CaCu2GeO4 (I-42m, #121); ML-r²SCAN; average linear thermal expansivity at T = 300 K: 10 ppm/K